{"formula": "ZrO2(101) (tetragonal zirconia type) with a Fe(110) overlayer", "xc": "ML-r2SCAN+rVV10 with HSE06 band edges", "electron barrier [eV]": 1.64}
{"formula": "Hf-ended orthorhombic perovskite-type SrHfO3(101) with an Au(111) overlayer", "xc": "ML-r2SCAN+rVV10 with HSE06 band edges", "electron barrier [eV]": 3.32}
{"formula": "bixbyite-type Sc2O3(110) with a Co(0001) overlayer", "xc": "ML-r2SCAN+rVV10 with HSE06 band edges", "electron barrier [eV]": 2.24}
{"formula": "Ir(111) on PbF2(110) (fluorite structure)", "xc": "ML-r2SCAN+rVV10 with HSE06 band edges", "electron barrier [eV]": 2.93}